{"formula": "BaVO2(AsO4)", "sg": "P21/c", "case": "(11-2) surface", "xc": "ML-DFT (r2SCAN)", "energy of occupied surface states above the valence band maximum [eV]": 0.370}
{"formula": "C7H10B2O5", "sg": "P-1", "case": "(10-2) surface", "xc": "ML-DFT (r2SCAN)", "energy of occupied surface states above the valence band maximum [eV]": 0.226}
{"formula": "aluminum niobium oxide AlNbO4", "sg": "P2/c, monoclinic", "case": "(11-1) face", "xc": "ML-DFT (r2SCAN)", "energy of occupied surface states above the valence band maximum [eV]": 0.269}
{"formula": "B2Ti4O11", "sg": "C2/m", "case": "(001) surface", "xc": "ML-DFT (r2SCAN)", "energy of occupied surface states above the valence band maximum [eV]": 0.258}
{"formula": "Cd4 Mn1 S4 Se1", "sg": "I-4, tetragonal", "case": "(210) face", "xc": "ML-r2SCAN+rVV10", "energy of occupied surface states above the valence band maximum [eV]": 0.282}
{"formula": "Y2(TeO3)3", "sg": "P63/m", "case": "(10-11) surface", "xc": "ML-DFT (r2SCAN)", "energy of occupied surface states above the valence band maximum [eV]": 0.241}
{"formula": "As2 Cu1 F12", "sg": "P-1, triclinic", "case": "(001) face", "xc": "ML-r2SCAN+U+rVV10", "energy of occupied surface states above the valence band maximum [eV]": 0.161}
{"formula": "Ca1 Hf1 O8 P2", "sg": "C2/m, monoclinic", "case": "(001) face", "xc": "ML-DFT (r2SCAN)", "energy of occupied surface states above the valence band maximum [eV]": 0.192}
{"formula": "F6 Np1 Te1", "sg": "R-3, rhombohedral", "case": "(10-14) face", "xc": "ML-r2SCAN+U", "energy of occupied surface states above the valence band maximum [eV]": 0.263}
{"formula": "Na2NiCl4", "sg": "Pbam", "case": "(100) surface", "xc": "ML-DFT (r2SCAN)", "energy of occupied surface states above the valence band maximum [eV]": 0.330}
{"formula": "Ga1 O5 Si1 V1", "sg": "Pnma, orthorhombic", "case": "(001) face", "xc": "ML-DFT (r2SCAN)", "energy of occupied surface states above the valence band maximum [eV]": 0.281}
{"formula": "NH4MgPO4", "sg": "Pna21", "case": "(110) surface", "xc": "ML-DFT (r2SCAN)", "energy of occupied surface states above the valence band maximum [eV]": 0.458}